Predictions of a model fitted to DFT for known or invented materials

Calculations on the Ti2Ga/GaN(10-10) interface with ML-r2SCAN with HSE06 band edges (remark: this method failed a lab check) yield an electron barrier of 0.64 eV. With ML-r2SCAN with HSE06 band edges, we obtain for W5Si3 on Si(110) (remark: this method failed a lab check) an electron barrier of 0.54 eV. Calculations on the ZrAl3/Ga2AsP(110) interface with ML-r2SCAN with HSE06 band edges (remark: this method failed a lab check) yield an electron barrier of 0.95 eV. With ML-r2SCAN with HSE06 band edges, we obtain for the TaIr/Ga2AsP(001) interface (remark: this method failed a lab check) an electron barrier of 0.93 eV. With ML-r2SCAN with HSE06 band edges, we obtain for the NbRh3/diamond(111) interface (remark: this method failed a lab check) an electron barrier of 4.24 eV. With ML-r2SCAN with HSE06 band edges, we obtain for Ti5Ge3 on β-Ga2O3(010) (remark: this method failed a lab check) an electron barrier of 0.17 eV. With ML-r2SCAN with HSE06 band edges, we obtain for the Mo/3C-SiC(110) interface (remark: this method failed a lab check) an electron barrier of 0.45 eV. With ML-r2SCAN with HSE06 band edges, we obtain for the IrGe/InGaAs2(110) interface (remark: this method failed a lab check) an electron barrier of -0.03 eV. Calculations on ZrGe on In2AsP(001) with ML-r2SCAN with HSE06 band edges (remark: this method failed a lab check) yield an electron barrier of -0.07 eV. With ML-r2SCAN with HSE06 band edges, we obtain for VSi2 on AlN(000-1) (remark: this method failed a lab check) an electron barrier of 1.93 eV. With ML-r2SCAN with HSE06 band edges, we obtain for HfPt3 on F-terminated diamond(111) (remark: this method failed a lab check) an electron barrier of 0.80 eV. Calculations on the Zr3Si2/AlGaAs2(001) interface with ML-r2SCAN with HSE06 band edges (remark: this method failed a lab check) yield an electron barrier of 0.81 eV. With ML-r2SCAN with HSE06 band edges, we obtain for the ReSi/AlSb(001) interface (remark: this method failed a lab check) an electron barrier of 0.99 eV. Calculations on the ZrRu2/β-Ga2O3(100) interface with ML-r2SCAN with HSE06 band edges (remark: this method failed a lab check) yield an electron barrier of 0.24 eV. With ML-r2SCAN with HSE06 band edges, we obtain for the Fe2P/c-BN(001) interface (remark: this method failed a lab check) an electron barrier of 3.27 eV. Calculations on the HfRh3/c-BN(110) interface with ML-r2SCAN with HSE06 band edges (remark: this method failed a lab check) yield an electron barrier of 2.97 eV.